YRhIr2Ga2 in P-3m1 was studied in ML-DFT-r2SCAN, where its reflectance (450 nm) equals 52.8 %.

Ti (0001) on β-NaFeO2-type LiGaO2 (010) was studied in ML-r2SCAN+rVV10, where its spacing equals 1.23 Å.

Within ML-DFT-r2SCAN, LaNiCuIrSn in P4/nmm, tetragonal is found to have an absorption of a small sphere in water (400 to 700 nm) of 17.4 μm²/μm³.

K4V2MoI10Cl3 in Cm, monoclinic was studied in ML-r2SCAN+U+rVV10 shifted to the HSE06 gap, where its refractive index at 589 nm equals 2.11.

Within ML-r2SCAN+U, Sr4CoNbO8 in Cmmm, orthorhombic (at a temperature of 300 K) is found to have a median free path (heat carriers) of 46 nm.

Ca2ScTi2N5 in R-3m, rhombohedral was studied in ML-DFT-r2SCAN, where its states at Fermi level equals 0.0308 per eV per atom.

Within ML-DFT-r2SCAN, Ba3CoIr2O9 in P63/mmc is found to have an interband ε2 (3 eV) of 2.63.

Ba3CeRuO7 in C2/m (at 300 K) was studied in ML-DFT-r2SCAN, where its lattice thermal diffusivity equals 1.02 mm²/s.

Ba2Pd2Ge in C2/m, monoclinic was studied in ML-DFT-r2SCAN, where its rms Fermi velocity equals 3.03 ×10⁵ m/s.

WMo3Se2O6 in P-6m2, hexagonal was studied in ML-r2SCAN and r2SCAN+rVV10, where its electronic polarisability equals 28.9 Å³ per formula unit.

Zr2Pt3Al4 in Cmce, orthorhombic was studied in ML-DFT-r2SCAN, where its unscreened plasma energy of free electrons equals 3.04 eV.

V6Si4O17 in R3 was studied in ML-r2SCAN+U, where its magnetic moment equals 0.001 μB/atom.

Ba2CdHgBiSbSe in I4mm, tetragonal was studied in ML-r2SCAN+rVV10 and r2SCAN, where its largest longitudinal g equals 23 mV m/N.

Within ML-r2SCAN+rVV10 shifted to the HSE06 gap, O14H10IN in Cc is found to have a direct absorption at 589 nm of 0.0 per μm.

Within ML-DFT-r2SCAN, La8Te3C4Se in Ima2, orthorhombic (at a temperature of 300 K) is found to have a heat capacity weighted anharmonic linewidth percent of frequency of 3.15.

CaIr2SiP in P4/nmm, tetragonal was studied in ML-DFT-r2SCAN, where its absorption of a small sphere in water (400 to 700 nm) equals 19.8 μm²/μm³.

Silicon incorporated on the gallium sublattice (Si(Ga)) in GaAl3P4 in P-43m, cubic (defect formation energy minimized over growth conditions) was studied in ML-r2SCAN with HSE06 band edges (remark: further charges may be stable), where its formation energy with Fermi level at valence band top (charge -1) equals 3.89 eV.

Within ML-r2SCAN, against HSE06's band edges, interstitial Zn in Ag2CuPS4 in I-4 is found to have a defect's deepest level, from the nearer band edge of 1.05 eV.

KYSe4 in P4/nbm, tetragonal (at a temperature of 300 K) was studied in ML-r2SCAN+rVV10, where its lattice thermal conductivity equals 2.25 W/(m K).

Within ML-DFT-r2SCAN, GdPdTl in P-62m is found to have a spin polarisation of current of -1 %.

Within ML-DFT-r2SCAN, SrNiP3PdW2 in Imm2 is found to have a rms Fermi velocity of 3.15 ×10⁵ m/s.

Within ML-r2SCAN+rVV10 shifted to the HSE06 gap, C20H16Br2CuN8Se2 in P-1, triclinic is found to have a Abbe number of 17.0.

Within ML-DFT-r2SCAN, Na2NiPaO6 in P21/c is found to have a formation energy with spin-orbit coupling of -2.18 eV/atom.

Within ML-DFT-r2SCAN, Hf3Th2V12C6S5 in P63mc is found to have a rms Fermi velocity of 1.89 ×10⁵ m/s.

BaSr3Nb2Ga8Ir6 in Cmm2 was studied in ML-DFT-r2SCAN, where its resistivity times mean free path along worst axis equals 80 ×10⁻¹⁶ Ω m².

Within ML-r2SCAN+rVV10, Zn3Ru8Te19 in Pmn21, orthorhombic is found to have a distance to the next valence band of 0.020 eV.

Within ML-DFT-r2SCAN, CdGaON in Pca21, orthorhombic is found to have a largest longitudinal d of 9.4 pC/N.

Nb (110) on TiO2-terminated cubic perovskite-type SrTiO3 (001) was studied in ML-r2SCAN+rVV10 (remark: this method failed a lab check), where its work of adhesion (at most twice the metal's surface energy) equals 2.57 J/m².

Sc (0001) on rhenium diboride-type ReB2 (10−10) was studied in ML-r2SCAN+rVV10 (remark: this method failed a lab check), where its work of adhesion (at most twice the metal's surface energy) equals 2.99 J/m².

Within ML-DFT-r2SCAN, La4GaCuNiRu in P1 is found to have a resistivity times mean free path of 26.1 ×10⁻¹⁶ Ω m².

Within ML-r2SCAN+rVV10, LaAgTe2 in P-421m is found to have an electron mass (along c) of 0.52 m_e.

Fr3MoF6 in P-1, triclinic was studied in ML-r2SCAN+U shifted to the HSE06 gap, where its efficiency of an ideal solar cell 0.5 μm thick by direct absorption equals 0.2 %.